Surrogate-model predictions for possibly hypothetical materials (not first-principles results).

Rb7O2ICl2 in Imm2, orthorhombic
functional: ML-r2SCAN+rVV10 shifted to the HSE06 gap
birefringence at a wavelength of 589 nm: 0.034